ML-r2SCAN with hybrid band edges predicts that amorphous Mg0.7Sc0.3O1.15 on Si (remark: a learned potential made the glass; this method failed a lab check) has a conduction band offset (Mg0.7Sc0.3O1.15 relative to Si) of 1.62 eV.

ML-r2SCAN with hybrid band edges gives amorphous Ga0.6Zr0.4O1.46N0.16 on GaN (remark: a learned potential made the glass; this method failed a lab check) a conduction band offset (Ga0.6Zr0.4O1.46N0.16 relative to GaN) of 1.07 eV.